A fitted model's guesses for possibly hypothetical materials (not calculations)

crystal & theory & valence band step from Ge to RuTe$_2$ [eV] \\
\hline
RuTe$_2$(100) (Pa-3) on top of Ge(100) (Fd-3m) & ML-r²SCAN+rVV10 with HSE06 band edges & -1.16 \\